Surrogate-model predictions for known or invented materials (not simulated directly):

With ML-r2SCAN+rVV10, we obtain for the (021) surface of BaHg3ZnTe5 (P212121) a surface energy per unit area of 0.37 J/m^2.
Calculations on the (010) facet of Sr<sub>4</sub>Pd<sub>3</sub>Sn (Pmm2, #25) with ML-r2SCAN yield a surface energy per unit area of 0.53 J/m^2.